Surrogate-model predictions

| Formula | Method | Remark | Work of separation [J/m²] |
|---|---|---|---|
| WC-type ZrTe (11-20)/hexagonal Mg (10-11) interface | surrogate r²SCAN+rVV10 | - | 1.23 |
| Pm-3n Nb3Sn(110) on R-3m MgCN2(11-20) | surrogate r²SCAN+rVV10 | this method failed a lab check: work of separation | 1.39 |
| CrB-type NiB (111)/trigonal Sm2O2Se (01-11) interface | surrogate r²SCAN+rVV10 | this method failed a lab check: work of separation | 1.35 |
| hexagonal Zr5Al3C (10-10)/oP10-CrB4 (101) interface | surrogate r²SCAN+rVV10 | - | 3.52 |
| P4/mmm NbRu(101) on P63/mmc ZrNi3(0001) | surrogate r²SCAN+rVV10 | - | 4.57 |
| W5Si3-type V5Si3 (110)/MgCu2-type ScNi2 (100) interface | surrogate r²SCAN+rVV10 | - | 4.45 |
| bct In (101)/orthorhombic CaH2 (001) interface | surrogate r²SCAN+rVV10 | this method failed a lab check: work of separation | 0.67 |
| orthorhombic SrSn (111)/rhombohedral RbSmO2 (10-14) interface | surrogate r²SCAN+rVV10 | this method failed a lab check: work of separation | 0.52 |
| Na (110) on top of V-terminated V2AlC (0001) (211 MAX type) | surrogate r²SCAN+rVV10 | this method has passed no lab check, and failed one on pairs that react | 1.49 |
| Cmcm TaB(001) on P4/mmm TaRu(101) | surrogate r²SCAN+rVV10 | - | 4.84 |
| tetragonal Cs2HgO2 (001)/monoclinic BiSe2 (10-1) interface | surrogate r²SCAN+rVV10 | - | 0.47 |
| hexagonal V2AlC (0001)/cubic MgAl2O4 (111) interface | surrogate r²SCAN+rVV10 | this method failed a lab check: work of separation | 3.07 |
| cubic YB6 (110)/rhombohedral BaGeF6 (01-12) interface | surrogate r²SCAN+rVV10 | this method failed a lab check: work of separation | 1.08 |
| cubic Fe (110)/orthorhombic TiGe2 (010) interface | surrogate r²SCAN+rVV10 | - | 3.28 |
| tetragonal NbP (101)/tetragonal CoPt (100) interface | surrogate r²SCAN+rVV10 | - | 3.83 |
| Ba (110) on top of Sc-terminated ScB2 (11−21) (aluminium diboride type) | surrogate r²SCAN+rVV10 | this method has passed no lab check, and failed one on pairs that react | 1.15 |
| hexagonal Hf (0001)/tetragonal SnO2 (100) interface | surrogate r²SCAN+rVV10 | this method failed a lab check: work of separation | 5.62 |
| P6/mmm YB2(11-20) on Fd-3m NdPt2(110) | surrogate r²SCAN+rVV10 | - | 3.42 |
| spinel MgSc2S4 (110)/rhombohedral BiAlO3 (11-20) interface | surrogate r²SCAN+rVV10 | - | 1.61 |
| tetragonal BaNb4O6 (001)/monoclinic BiSe2 (100) interface | surrogate r²SCAN+rVV10 | this method failed a lab check: work of separation | 1.09 |
| anti-ThCr2Si2-type Gd2BiO2 (101)/SnSe (111) [Cmcm] interface | surrogate r²SCAN+rVV10 | this method failed a lab check: work of separation | 0.72 |
| trigonal Ti3O (0001)/tetragonal HgI2 (001) interface | surrogate r²SCAN+rVV10 | this method failed a lab check: work of separation | 2.46 |
| Ga (010) on top of ZrSiO4 (101) (zircon type) | surrogate r²SCAN+rVV10 | this method failed a lab check: a work of adhesion's change between two substrates | 1.15 |
| Al(001) on C(110) (diamond structure) | surrogate r²SCAN+rVV10 | this method failed its lab check | 4.17 |
| CsCl-type HoRh (110)/orthorhombic Ca2Ge (001) interface | surrogate r²SCAN+rVV10 | this method failed a lab check: work of separation | 1.47 |
| La (111) on top of TaSi2 (0001) (C40 type) | surrogate r²SCAN+rVV10 | this method has passed no lab check, and failed one on pairs that react | 3 |
| Y (0001) on top of YF3 (001) (β-YF3 type) | surrogate r²SCAN+rVV10 | this method failed a lab check: a work of adhesion's change between two substrates | 1.27 |
| P63/mmc Ru(10-11) on F-43m NdPdBi(110) | surrogate r²SCAN+rVV10 | this method failed a lab check: work of separation | 3.11 |
| orthorhombic ZnCl2 (110)/wurtzite-stannite Cu2CdSiS4 (110) interface | surrogate r²SCAN+rVV10 | - | 0.33 |
| cubic KBr (100)/cubic Mg3NF3 (100) interface | surrogate r²SCAN+rVV10 | - | 0.35 |
| bct In (110)/trigonal SiO2 (10-11) interface | surrogate r²SCAN+rVV10 | this method failed a lab check: work of separation | 1.47 |
| cubic CoSi (100)/monoclinic ZrTe3 (001) interface | surrogate r²SCAN+rVV10 | - | 1.13 |